# Neural-network predictions for materials that may not exist (not first-principles results)

Q: What does an ML model of the study of adsorption in HSE06 (starting from r2SCAN+rVV10's structures) give for the (102) facet of ordered Hg₀.₂₅Mg₀.₇₅Te in I-42m?
A: The energy of oxygen adsorption with the Heyd–Scuseria–Ernzerhof (HSE06) functional is 0.99 eV.

Task: estimate the ML-RPBE result for the (0001) facet of Mg₃Sc₂Ni₄ in P-3m1.
Answer: RPBE ΔE_ads(*S) -1.99 eV

Task: estimate the ML model of the study of adsorption in HSE06 (starting from r2SCAN's structures) result for the (011) facet of Sr₂BeAs₂ in Pmmn.
Answer: HSE06 adsorption energy of CO -0.59 eV

Q: What does an ML model of the study of adsorption in HSE06+D4 (starting from r2SCAN's structures) give for the (101) facet of BaYBO₄ in P2₁/m?
A: The ΔE_ads(H₂O) at the HSE06-D4 level is -0.91 eV.

Task: estimate the ML-r2SCAN result for the (110) facet of Y₄BiSb₃ in Pm-3m.
Answer: adsorption energy of CO calculated with the r²SCAN functional -0.86 eV

Task: estimate the ML model of the study of adsorption in HSE06 (starting from r2SCAN's structures) result for the (100) facet of K₂AgAs in Cmcm.
Answer: HSE06 adsorption energy of CO -0.29 eV

Q: What does ML-r2SCAN give for the (112) facet of MnNiGe₆ in P4/mmm?
A: The adsorption energy of CO calculated with the r²SCAN functional is -1.02 eV.

Task: estimate the ML model of the study of adsorption in HSE06 (starting from r2SCAN's structures) result for the (20-1) surface of Ir6Hf2B8I in C2/m.
Answer: HSE06 adsorption energy of CO -1.12 eV

Q: What does an ML model of the study of adsorption in HSE06+D4 (starting from r2SCAN's structures) give for the (114) facet of CrAu₆Ga in I4/mmm?
A: The E_ads(H) from HSE06+D4 is -0.05 eV.

Q: What does an ML model of the study of adsorption in HSE06 (starting from r2SCAN+rVV10's structures) give for the (001) surface of Fe5Pd2V in I4/mcm?
A: The HSE06 adsorption energy of CO is -1.57 eV.

Q: What does ML-r2SCAN give for the (100) facet of Ca₆Ti₆Al₉Ge₅ in P4mm?
A: The adsorption energy of H₂O calculated with the r²SCAN functional is -1.04 eV.

Task: estimate the ML-r2SCAN result for the (010) surface of TlBeGaS3 in Cm.
Answer: adsorption energy of COOH calculated with the r²SCAN functional -0.09 eV